# A fitted model's guesses for possibly hypothetical materials

| Crystal | Functional | Remark | Work of interfacial separation [J/m^2] |
|---|---|---|---|
| film of cubic LiZn(100) on cubic SrTiO3(100) | ML-r2SCAN+rVV10 | this method failed a lab check | 1.7 |